Estimated by a model fitted to DFT

We ran surrogate HSE06 hybrid DFT on a nearest-neighbor In_Si–B_C pair in 4H-CSi and found that its binding energy (positive if they attract) (Fermi level at mid-gap) is -0.35 eV.